Estimates, from a fitted model

Columns: ML-estimated atomic volume [Å³ per atom]; ML-estimated thermal conductivity λ [W/mK]; ML-estimated Debye temperature [K]; ML-estimated formation enthalpy [eV/atom]
CoCaBO | 11.97 9 528 -1.7
ZnC4N8Li6 | 11.92 2.8 429 -0.54
niobium phosphide (Nb3P) | 16.25 5.8 377 -0.69
H28Fe3N4O30 | 9.21 1.5 339 -0.9
KRbPHO3 (space group #5) | 16.64 1.0 270 -2.1
Sr2S | 36.6 11 214 -1.6
MoS8Cl6 | 25.7 1.4 174 -0.43
BGaS2 | 18.20 11 294 -0.68